# A fitted model's guesses for materials that may not exist

[ML-r²SCAN+rVV10] film of Nb4N5(001) on WC(11-20) (remark: this method failed a lab check): work of separation = 3.40 J/m^2